Rough figures, taken from calculations and perturbed at random

Calculations on Si-site Ge neighboring O-site C in quartz (SiO₂) (P3₂21, #154) with approximate HSE06 (remark: C_O–Ge_Si can rearrange into a lower defect) yield an E_bind for (C(O)–Ge(Si)) (q = 0) from C(O) (q = 0) + Ge(Si) (q = 0) (isolated defects minus complex) of 0.73 eV.
Calculations on Si-site P neighboring Ge-site P in zinc-blende Si₀.₅Ge₀.₅ (an ordered alloy) with approximate HSE06 (remark: P_Ge–P_Si(+2) can rearrange into a lower defect; P_Ge–P_Si can rearrange into a lower defect; P_Si(+1) can rearrange into a lower defect) yield an E_bind for (P(Ge)–P(Si)) (q = +2) from P(Ge) (q = +1) + P(Si) (q = +1) (isolated defects minus complex) of -1.02 eV.